These calculated values have been blurred a little, so none is exact

With approximate HSE06, we obtain for N on O's site next to Ta on Hf's site in monoclinic HfO2 (remark: the host may rearrange around N_O–Ta_Hf(+5)) an energy of the +5/+3 transition below the conduction band bottom of 4.56 eV.